Neural-network predictions.

When a (001)-oriented Gd2GeO5 surface (space group Pnma, orthorhombic) (from the bulk band edges) is calculated with ML-r²SCAN, the E_vac − E_VBM is 5.58 eV.

We ran ML-r2SCAN+rVV10 on C8H16Br2O2Se (space group C2/c, monoclinic) and found that its electron effective mass m* is 3.3 mₑ.

When Ag(111) deposited on β-gallia-type Ga2O3(100) is calculated with ML-r2SCAN+rVV10 with HSE06 band edges, the φBn is 0.50 eV.

When GaN/InxAl1−xN (x = 0.125) grown on Al0.625Ga0.375N(0001) is calculated with ML-HSE06 + SOC (remark: this method failed a lab check), the conduction-band offset (second layer minus the first layer) is 0.59 eV.

We ran ML-r²SCAN on LaMgN3 (space group P-1, triclinic) and found that its plasma energy ħω_p is 2.40 eV.

We ran ML-r²SCAN on Nb3Ga/ZnS(110) and found that its interface energy E_int is 0.45 J m⁻².

We ran ML-r2SCAN+rVV10 on Zn2Cd4Te3Se3 (space group Aem2, orthorhombic) (temperature: 300) and found that its Tr(κL)/3 of the isotopically pure material at 300 K (BTE, r2SCAN functional) is 3.3 W/m·K.

We ran ML-r²SCAN on Mn2Al6In5Sb6Pd8 (space group C2/m, monoclinic) and found that its E_f is -0.47 eV per atom.

When the a-ZrO2/AlCu interface is calculated with ML-r²SCAN (remark: a learned potential made the glass), the unrelaxed interfacial separation energy per unit area is 1.86 J m⁻².

When Si15P2H10CO2 (space group P3221) is calculated with ML-r2SCAN+rVV10, the electron effective mass m* is 1.19 mₑ.

When α-Ti3AlC2(0001) grown on orthorhombic ScAlO3(100) is calculated with ML-r2SCAN+rVV10 (remark: this method failed a lab check), the work of separation W_sep is 2.57 J m⁻².

We ran ML-r²SCAN on BaYCuSe3 (space group Cmcm) (temperature: 300) and found that its Tr(κL)/3 of the isotopically pure material at 300 K (BTE, r2SCAN functional) is 2.03 W/m·K.

We ran ML-r2SCAN+rVV10 on glassy Te0.52S0.28Si0.2 (remark: a learned potential made the glass) and found that its ρ is 4.05 g/cc.

We ran ML-r2SCAN+rVV10 on CsAuBr2 (space group R-3m, rhombohedral) and found that its effective mass of holes is 2.91 mₑ.

We ran ML-r2SCAN+rVV10 with HSE06 band edges on the tetragonal Ba3TiS5(001)/tetragonal MnO2(110) heterointerface and found that its valence-band offset (film minus the substrate) is 1.36 eV.

We ran ML-r2SCAN+rVV10 on P6/mmm YB2(10-10) on Fm-3m AgBr(100) (remark: this method failed a lab check) and found that its work of separation W_sep is 1.96 J m⁻².

We ran ML-r2SCAN+rVV10 on the ML InSe/Ag(100) interface and found that its unrelaxed separation energy per unit area is 0.60 J m⁻².

We ran ML-GGA-PBEsol on a (10-11)-oriented BiPdPt2 surface (space group R-3m, rhombohedral) and found that its surface energy per unit area is 1.12 J m⁻².

When the orthorhombic Ag3AsS4(010)/cubic GaAs(111)B heterointerface is calculated with ML-r2SCAN+rVV10 with HSE06 band edges, the valence-band offset (film minus the substrate) is -0.83 eV.

When the NaCl-type ErAs(100)/β-TeO3(12-32) interface is calculated with ML-r2SCAN+rVV10 with HSE06 band edges (remark: this method failed a lab check; 4f levels left out), the φBn is -0.19 eV.

When AcCr2 (space group Fd-3m, cubic) is calculated with ML-r²SCAN, the bulk modulus B0 is 45.9 GPa.

We ran ML-r2SCAN with HSE06 band edges on a W antisite on the O site (WO) in Gd2W3O12 (space group P213, cubic) (in the growth that favours it most) (remark: further charges may be stable) and found that its defect formation energy with EF halfway between the VBM and CBM is 4.83 eV.

When the (111) surface of LiSiIr2 (space group Fm-3m) is calculated with ML-r²SCAN, the E_vac − EF is 3.79 eV.

When Mg2P2Se6 (space group R-3, rhombohedral) (at 300 K) is calculated with ML-r2SCAN+rVV10, the κ_lat without phonon-isotope scattering is 4.6 W/m·K.

When a neutral O vacancy in Sr3Ga4O9 (space group Cmm2) (O-rich) is calculated with ML-r²SCAN, the E_form is 4.07 eV.

When InYTmSbO7 (space group Imma, orthorhombic) is calculated with ML-G0W0 with spin-orbit coupling (remark: 4f levels left out), the estimated energy band gap is 4.65 eV.

When Pr2O2S (space group P21/m, monoclinic) is calculated with ML-r²SCAN, the E_f is -3.30 eV per atom.

When HoSc2O4Br (space group P4/mmm, tetragonal) is calculated with ML-r²SCAN, the bulk modulus B0 is 91 GPa.

We ran ML-r2SCAN+rVV10 on Sr3AsSe4I (2L) (remark: this method failed a lab check) and found that its ideal work of separation is 0.273 J m⁻².

When Ir(001) on GaPO4(01−12) (berlinite structure) is calculated with ML-r2SCAN+rVV10 (remark: this method failed a lab check), the work of separation W_sep is 1.25 J m⁻².

We ran ML-r²SCAN on Zr2ZnIn5 (space group Pbam, orthorhombic) and found that its E_f is -0.34 eV per atom.

We ran ML-r²SCAN on a (01-1)-oriented CoCu7S2 surface (space group P1, triclinic) and found that its surface energy per unit area is 0.74 J m⁻².